A fitted model's guesses for materials that may not exist (not first-principles results):

We ran ML-r2SCAN meta-GGA on triclinic Rb2Cd3In2Se2S5 (P-1) (remark: without LO-TO splitting) and found that its highest zone-center phonon frequency is 326 cm-1. When the (0001) face of trigonal LaV2Zn2CuNi2 (P-3m1) is calculated with ML-r2SCAN meta-GGA, the surface energy is 1.32 J/m2. We ran an ML model of the study of adsorption in HSE06+D4 (starting from r2SCAN's structures) on the (100) face of tetragonal Hf3Ta3TiGeN4 (I4/mcm) and found that its adsorption energy of H by HSE06+D4 is -1.15 eV. We ran ML-r2SCAN, from the Fermi surface on triclinic TlRh3O6 (P-1) and found that its mean plasma frequency is 1.43 eV. We ran ML-r2SCAN meta-GGA on cubic Sc2ZnCu (Fm-3m) and found that its estimated band gap is 0.00 eV. When rhombohedral Ge4IrCu2Si3HCl (R3m) is calculated with ML-DFT (PBEsol), the shear modulus is 28.5 GPa. We ran ML-r2SCAN meta-GGA on a dilute solid solution of magnesium in hexagonal Zr (P6_3/mmc) and found that its heat of solution from its element is 0.23 eV. We ran ML-HSE06 hybrid DFT on the (10-12) face of hexagonal RbNaSi2I2O12 (P6_322) (from the bulk band edges) and found that its ionization energy is 8.54 eV. When the NbO/InAs(110) metal-semiconductor junction is calculated with ML-r2SCAN meta-GGA, the interface energy is -0.23 J/m². We ran ML-r2SCAN with hybrid band edges on amorphous Mg0.6La0.4O1.2 in contact with GaN (remark: a learned potential made the glass; this method failed a lab check) and found that its electron barrier is 1.41 eV. When triclinic Bi2Ir4AlSi3 (P1) is calculated with ML-r2SCAN meta-GGA, the shear modulus is 62 GPa. We ran ML-r2SCAN meta-GGA on the (01-12) face of rhombohedral Ta2Zn16Ge (R3m) and found that its surface energy is 1.25 J/m2.